formula; symmetry; theory; elastic shear modulus [GPa]
Lu3Hf4CuPt2; Cmmm, #65; ML-DFT-r2SCAN; 47
BaMgRh2In4; Amm2, #38; ML-DFT-r2SCAN; 27
ordered Sn0.8Ge0.2Te; P2/m, #10; ML-r²SCAN+rVV10; 31
YIr2; R3m, #160; ML-DFT-r2SCAN; 83